- Ca3Rh8Bi (space group R3m): ML-r2SCAN absorption of a small sphere in water (700 to 1350 nm) 3.10 μm²/μm³
- Ge1 P2 Y3 (space group Immm): ML-r2SCAN absorption of a small sphere in water (700 to 1350 nm) 10.3 μm²/μm³
- Rh4P2InGe (space group P4/mmm): ML-r2SCAN absorption of a small sphere in water (700 to 1350 nm) 5.08 μm²/μm³
- Hf6 Si2 Ti1 (space group P-62m): ML-r2SCAN absorption of a small sphere in water (700 to 1350 nm) 4.04 μm²/μm³
- Sc2Ni4GeP3 (space group P4mm): ML-r2SCAN absorption of a small sphere in water (700 to 1350 nm) 6.79 μm²/μm³
- Bi1 Pd15 Zn4 (space group P4/mmm): ML-r2SCAN absorption of a small sphere in water (700 to 1350 nm) 4.37 μm²/μm³
- Co1 Pd5 (space group P4/mmm): ML-r2SCAN absorption of a small sphere in water (700 to 1350 nm) 2.91 μm²/μm³
- Pd5 Pt2 Zr1 (space group Pbam): ML-r2SCAN absorption of a small sphere in water (700 to 1350 nm) 3.75 μm²/μm³
- Ag1 Mo1 Pt2 (space group P4/mmm): ML-r2SCAN absorption of a small sphere in water (700 to 1350 nm) 3.78 μm²/μm³
- B4 Ca2 Ni2 Rh3 (space group Fmmm): ML-r2SCAN absorption of a small sphere in water (700 to 1350 nm) 4.98 μm²/μm³
- Cu2 La5 Pd5 (space group C2/m): ML-r2SCAN absorption of a small sphere in water (700 to 1350 nm) 6.42 μm²/μm³
- Al2 Ca1 Ni1 Ru1 (space group I-4m2): ML-r2SCAN absorption of a small sphere in water (700 to 1350 nm) 4.88 μm²/μm³
- Au8 B1 Ga2 (space group C2/m): ML-r2SCAN absorption of a small sphere in water (700 to 1350 nm) 3.13 μm²/μm³
- Ca33Pd4Rh10 (space group C2/m): ML-r2SCAN absorption of a small sphere in water (700 to 1350 nm) 7.13 μm²/μm³
- MnGaZrF (space group P4/nmm): ML-r2SCAN absorption of a small sphere in water (700 to 1350 nm) 4.92 μm²/μm³
- hafnium phosphide (space group Cmcm): ML-r2SCAN absorption of a small sphere in water (700 to 1350 nm) 5.37 μm²/μm³
- B3 Gd1 Mo1 (space group P2_1/m): ML-r2SCAN absorption of a small sphere in water (700 to 1350 nm) 5.10 μm²/μm³
- Mg2 Pd9 Sc1 (space group P4/mmm): ML-r2SCAN absorption of a small sphere in water (700 to 1350 nm) 6.82 μm²/μm³
- Al2 Fe6 Ge2 Hf2 Zn1 (space group P3m1): ML-r2SCAN absorption of a small sphere in water (700 to 1350 nm) 4.62 μm²/μm³
- Al6 Fe8 La1 Mg1 Ni8 (space group P3m1): ML-r2SCAN absorption of a small sphere in water (700 to 1350 nm) 5.12 μm²/μm³
- Ca2 Pd2 Sb1 Si6 (space group Amm2): ML-r2SCAN absorption of a small sphere in water (700 to 1350 nm) 6.20 μm²/μm³
- Al1 La1 Rh1 (space group Pnma): ML-r2SCAN absorption of a small sphere in water (700 to 1350 nm) 5.12 μm²/μm³
- B2 Ca1 Pd5 (space group Immm): ML-r2SCAN absorption of a small sphere in water (700 to 1350 nm) 5.10 μm²/μm³
- In2 Sc1 Y2 (space group P4/mbm): ML-r2SCAN absorption of a small sphere in water (700 to 1350 nm) 6.68 μm²/μm³
- Ag5 At2 Pd1 (space group Pbam): ML-r2SCAN absorption of a small sphere in water (700 to 1350 nm) 7.34 μm²/μm³
- Fe3 Ni3 Rh2 Sb8 (space group P-4m2): ML-r2SCAN absorption of a small sphere in water (700 to 1350 nm) 4.39 μm²/μm³
- Ge3 Rh1 Zn1 (space group P2_1/c): ML-r2SCAN absorption of a small sphere in water (700 to 1350 nm) 4.17 μm²/μm³
- Ga4 Si3 Zr2 (space group P4/mmm): ML-r2SCAN absorption of a small sphere in water (700 to 1350 nm) 3.14 μm²/μm³
- GaW4Mo3 (space group Immm): ML-r2SCAN absorption of a small sphere in water (700 to 1350 nm) 3.59 μm²/μm³
- Ag5BiIn6 (space group C2/m): ML-r2SCAN absorption of a small sphere in water (700 to 1350 nm) 2.13 μm²/μm³
- Ga1 Mg2 Sn1 (space group P2_1/m): ML-r2SCAN absorption of a small sphere in water (700 to 1350 nm) 4.85 μm²/μm³
- Al3 Cu1 La2 Pt4 (space group P-4m2): ML-r2SCAN absorption of a small sphere in water (700 to 1350 nm) 5.54 μm²/μm³